These calculated values have been blurred a little, so none is exact.

Our approximate HSE06 hybrid DFT estimate of the metastable (-2/-1) charge transition level above the VBM for the Sn–W complex (Sn_{Hf}–W_{Hf}) in monoclinic HfO₂ is 4.06 eV.
Q: What is the approximate HSE06 hybrid DFT interfacial segregation energy relative to bulk In₀.₂₅Ga₀.₇₅As for Zn in place of Ga or In at the interface of In0.25Ga0.75As on GaAs(001) (1.56×10¹⁴ per cm²)? A: about 0.0 eV.
Next is the Al–F complex (Al_{Zn}–Fᵢ) in GaInO₄Zn (#10, ordered alloy phase) (remark: the host may rearrange around Al_Zn–F_i(+1); F_i can rearrange into a lower defect), where approximate HSE06 hybrid DFT puts the pairing energy (Fermi energy at the valence band edge, > 0 is attractive) at 0.2 eV.
In approximate HSE06 hybrid DFT, the pairing energy (Fermi energy at the valence band edge, > 0 is attractive) associated with the O–S complex (O_{P}–S_{P}) in zinc-blende GaP (#216) is about -0.44 eV.
Based on approximate HSE06 hybrid DFT, the change in the band offsets of Si₀.₇₅Ge₀.₂₅ relative to Si for O as an interstitial at the interface of Si0.75Ge0.25 on Si(001) (1.69×10¹⁴ per cm²) (remark: the alloy is an ordered stand-in; a nearly equal site gives another shift) is estimated at about 0.07 eV.
For the change in electron barrier height (ΔΦB,n) for the selenium impurity replacing germanium at site 1, surrounded by 5 Ti and 1 Ge, inside the amorphous Ti₀.₅₀(Si,Ge)0.50 film contacting Si₀.₅Ge₀.₅ (wide sample 3), the approximate r²SCAN (VASP, unrelaxed) value is -0.10 eV.
Density functional theory with approximate r2SCAN meta-GGA puts the solute–vacancy binding energy Eb (Eb > 0 for attraction) for diffusion of Nb-site Au via Nb vacancies in bcc Nb at about 0.23 eV.
System: monoclinic Al₂O₃(100)/SrHfO₃(010); functional: approximate r²SCAN+rVV10 with HSE06 band edges; hole barrier from Al₂O₃ into SrHfO₃: -0.56 eV.
Here the energy difference ΔE (Si site in the 2nd Si₀.₇₅Ge₀.₂₅ atomic plane minus main interfacial site) for Si₀.₇₅Ge₀.₂₅ on (110) Si with Ga substitution for either Ge or Si at the interface (1.19×10¹⁴/cm²) (remark: the alloy is an ordered stand-in) is given by approximate HSE06 hybrid DFT as 0.05 eV.
Approximate r²SCAN (VASP, relaxed) puts the change in electron barrier height (ΔΦB,n) for the P-doped a-Ti₀.₅₀Si₀.₅₀/Si contact (wide sample 6, dopant on Si site 5 in plane 1, coordination: 1 Ti + 4 Si) at about 0.15 eV.
For diffusion of Rh-site Pt via Rh vacancies in fcc Rh, the approximate r2SCAN meta-GGA E_f^vac is 1.45 eV.
